1. SeO3 (P4/ncc), neutral O vacancy, O-rich: ML-DFT (r2SCAN) E_f 0.6 eV
2. MnNb2TeO7 (P6/mmm), neutral Mn vacancy, Mn-rich: ML-DFT (r2SCAN) E_f 2.5 eV
3. MgV6W2O18 (P2_12_12_1), neutral O vacancy, O-rich: ML-r2SCAN+U E_f 3.7 eV
4. YBiO3 (P-42_1c), neutral Y vacancy, Y-rich: ML-DFT (r2SCAN) E_f 12.2 eV
5. Y2RhGe (P2_1/m), neutral Rh vacancy, Rh-rich: ML-DFT (r2SCAN) E_f 1.8 eV
6. Ho2MgTiO6 (P21/c), neutral O vacancy, O-rich: ML-DFT (r2SCAN) E_f 6.8 eV
7. Ni2WO5 (C2/m), neutral O vacancy, O-rich: ML-hybrid DFT (HSE06) E_f 4.3 eV
8. Ga6Bi2PSe3 (C2/m), neutral P vacancy, P-rich: ML-r2SCAN+rVV10 E_f 2.4 eV